Machine-learned estimates follow: all values approximate what the named method would give, and none is a calculation or measurement. Some random noise has been added.

The interfacial work of separation (both surfaces relaxed, impurity retained by the one that binds it more strongly) obtained with ML-predicted r²SCAN+rVV10 for a film of CuPd(110) on delafossite-type PtCoO2(11-20) with 3.5 atoms/nm² of O at the interface (remark: this method has passed no lab check, and failed one on pairs that react) is about 2.4 J/m².
For the Rh(111)/rock salt-type MgO(110) junction incorporating 2.4e14 Al atoms per square centimetre (remark: this method failed a lab check: a work of adhesion's change between two substrates), the relaxed separation work expected from ML-predicted r²SCAN+rVV10 is about 2.7 J/m².
Property: relaxed separation work; system: a film of Co(0001) on HfO2(001) (tetragonal zirconia type) with N at a dose of 3.1e14 cm^-2 at the interface (remark: not checked against measurements); ML-predicted r²SCAN value: about 1.3 J/m².
We report the ML-predicted r²SCAN work of separation after relaxation for Cu(001) on V-ended 211 MAX-type V2AlC(0001) with B at a coverage of 3/4 ML where the two meet (remark: not checked against measurements) as about 3.2 J/m².
The ML-predicted r²SCAN functional places the relaxed interfacial work of separation for an overlayer of Cu(111) on Si-ended X1 oxyorthosilicate-type La2SiO5(010) with 12.9 atoms of Si per square nanometre at the buried interface (remark: not checked against measurements) at 0.40 J/m².
Result for Ti-ended 211 MAX-type Ti2SnC(0001) coated with TiAl(101), with a sheet density of 1.4e15 Ti atoms per cm² at the boundary (remark: this method has passed no lab check, and failed one on pairs that react), ML-predicted r²SCAN+rVV10 level, relaxed adhesion energy (work per area to split the interface, minimized over which surface keeps the impurity): about 4.1 J/m².
Based on ML-predicted r²SCAN, the relaxed film-substrate work of separation for the In(101)/V-ended aluminium diboride-type VB2(0001) junction incorporating H at 0.57 monolayer coverage (remark: not checked against measurements) is estimated at 2.0 J/m².
With exchange and correlation described by ML-predicted r²SCAN, the work of adhesion (energy per area to part the interface into relaxed surfaces, leaving the impurity where the energy is lower) for Ru(0001)/TaN(11-20) (ε-TaN type) with 7.7 C atoms per square nanometre between film and substrate (remark: not checked against measurements) is 1.8 J/m².
The value we adopt for the ML-predicted r²SCAN interfacial work of separation (both surfaces relaxed, impurity retained by the one that binds it more strongly) of rhombohedral MoB2-type MoB2(10-14) coated with Au(001), with 7.1 atoms of B per square nanometre at the boundary (remark: not checked against measurements) is 1.8 J/m².
We consider an overlayer of Ag(111) on TiO2(110) (rutile type) with 0.56 ML of Mn at the buried interface (remark: this method failed a lab check: a work of adhesion's change between two substrates), for which the ML-predicted r²SCAN+rVV10 impurity-modified work of separation is 1.77 J/m².
The predicted relaxed interfacial work of separation for Na(110) on TiO2-ended cubic perovskite-type SrTiO3(001) with 1.78 ML of B between them (remark: this method failed a lab check: a work of adhesion's change between two substrates), using ML-predicted r²SCAN+rVV10, is 0.94 J/m².
The ML-predicted r²SCAN value of the interfacial work of separation for the Pd(111)/rhombohedral MoB2-type MoB2(10-14) boundary decorated with 8.6 atoms/nm² of O (remark: not checked against measurements) is about 1.0 J/m².
